- monoclinic Sr2CoSi2O7 [C2/c, no. 15]: ML-r2SCAN+U electron effective mass 13.5 m₀
- Al(111) bonded to polar orthorhombic hafnia-type ZrO2(110): ML-r2SCAN+rVV10 (remark: this method failed a lab check) ideal work of separation (W_sep) 1.45 J m-2
- FeRh(110)/MgB4(001) interface: ML-r2SCAN+rVV10 (remark: this method failed a lab check) separation work 3.60 J m-2
- SiC(110) [F-43m]/Ba3V2O8(01-12) interface, coincidence cell 2: ML-r2SCAN+rVV10 (remark: this method failed a lab check) separation work 1.44 J m-2
- tetragonal ErTiSb (erbium titanium antimonide) [I4/mmm, no. 139]: ML-DFT (r2SCAN) G-modulus 50 GPa
- bilayer Cu2As4S3Cl2: ML-r2SCAN+rVV10 (remark: this method failed a lab check) interfacial work of separation 0.351 J m-2
- MgInAsSe [R3m], Mg migration by the vacancy mechanism, charge: 2, path: the easiest: ML-HSE06 on a learned potential's paths migration barrier 1.06 eV
- Zr2H2TeSe2 [R-3m]: ML-r2SCAN+rVV10 electron effective mass 0.60 m₀
- rhombohedral RaSrO2 (radium strontium oxide) [R-3m, no. 166]: ML-hybrid DFT (HSE06) ion-clamped dielectric constant 3.63
- rhombohedral Ac12La5Ge3Rh3Se11 [R-3m, no. 166]: ML-DFT (r2SCAN) predicted band gap 0.00 eV
- junction between In0.1875Al0.125Ga0.6875As and InxGa1−xP (x = 0.5) on GaP(001): ML-HSE06+SOC (remark: this method failed a lab check) valence-band offset (In0.1875Al0.125Ga0.6875As minus In0.5Ga0.5P) 0.52 eV
- Amm2 BaTiO3(010) on P-6c2 BaTiSi3O9(0001): ML-r2SCAN+rVV10 with HSE06 band edges valence-band offset (BaTiO3 minus BaTiSi3O9) 0.43 eV
- triclinic NiV2O6 (nickel vanadium oxide) [P-1, no. 2], (001)-oriented surface: an ML model of the study of adsorption in HSE06 (starting from r2SCAN's structures) NH3 adsorption energy (HSE06) -0.97 eV
- KZnF3(100) on top of CdCN2(11-20): ML-r2SCAN+rVV10 with HSE06 band edges valence-band offset (KZnF3 minus CdCN2) -2.29 eV
- tetragonal Bi4Ti3O12 (bismuth titanium oxide) [I4/mmm, no. 139]: ML-hybrid DFT (HSE06) predicted band gap 2.87 eV
- cubic V3Al intermetallic [Pm-3n, no. 223]: ML-DFT (r2SCAN) bulk resistivity at room temperature 128 μΩ-cm
- melt-quenched amorphous HfAlBOxNy (Hf:Al:B = 74:18:8, O:N = 60:40): ML-r2SCAN+rVV10 (remark: a learned potential made the glass) modulus of elasticity in tension 160 GPa
- interface between Hf2Au and InAlP2(001): ML-r2SCAN with HSE06 band edges (remark: this method failed a lab check) Schottky barrier to the conduction band 0.94 eV
- monoclinic SrZn3O4 (strontium zinc oxide) [Cm, no. 8], F(O): ML-r2SCAN with HSE06 band edges (remark: further charges may be stable) (+/0) level relative to the valence band maximum 2.70 eV
- tetragonal InGe3BiS6 [P4/nmm, no. 129]: ML-r2SCAN+rVV10 enthalpy of formation -0.33 eV atom⁻¹
- orthorhombic Cs2Cu11ReO10 (cesium copper rhenium oxide) [Cmmm, no. 65], (131)-oriented surface: ML-DFT (r2SCAN) E_vac − E_VBM 3.98 eV
- orthorhombic CaAgGa intermetallic [Pnma, no. 62]: ML-DFT (r2SCAN) enthalpy of formation -0.43 eV atom⁻¹
- In0.1875Al0.5625Ga0.25Sb/GaAs0.0625Sb0.9375 on AlAs0.125Sb0.875(001): ML-HSE06+SOC (remark: this method failed a lab check) conduction-band offset (GaAs0.0625Sb0.9375 minus In0.1875Al0.5625Ga0.25Sb) -0.52 eV
- C2/m As2Te3(201) on Fm-3m SrS(100): ML-r2SCAN+rVV10 (remark: this method failed a lab check) separation work 0.29 J m-2